Estimates from a network trained on simulations for known or invented materials.

Compound	Space group	Method	Result
BeCuLiSiO$_{4}$	#82	ML-DFT-r2SCAN	ε$_{elec}$ from r2SCAN 3.40
Rb$_{3}$As$_{2}$Se$_{3}$S$_{2}$	#1	ML-DFT-r2SCAN	ε$_{elec}$ from r2SCAN 4.30
Li4AlNi4B3O12	C2/c	ML-r2SCAN+U and HSE06	ε$_{∞}$ 3.32
SnAu$_{2}$BaO$_{4}$	#2	ML-DFT-r2SCAN	ε$_{∞}$ 5.32
Cu$_{2}$CaO$_{4}$	#88	ML-DFT-r2SCAN	ε$_{∞}$ 7.97
BiCaS$_{2}$F	#129	ML-DFT-HSE06	ε$_{∞}$ 11.7
PdSi$_{2}$O$_{6}$	#15	ML-r2SCAN+U and HSE06	ε$_{∞}$ 3.75
BaLaBi2S6	P21/c	ML-DFT-r2SCAN	ε$_{elec}$ from r2SCAN 8.6
Zn$_{2}$BaP$_{2}$	#164	ML-DFT-r2SCAN	ε$_{elec}$ from r2SCAN 10.5
V$_{3}$Hf$_{2}$KO$_{12}$	#167	ML-DFT-r2SCAN	ε$_{elec}$ from r2SCAN 3.60
Mo$_{2}$MgBaO$_{8}$	#164	ML-DFT-HSE06	ε$_{∞}$ 2.90
YCo4Au3O12	Im-3	ML-r2SCAN+U and HSE06	ε$_{∞}$ 7.11